La₅Ag₄Zn [P4/mmm] by ML-r2SCAN → plasmonic figure of merit −ε′/ε″ at 633 nm 0.28
W₂Mo₅Mg₂ [I4/mmm] by ML-r2SCAN → Young's modulus 225 GPa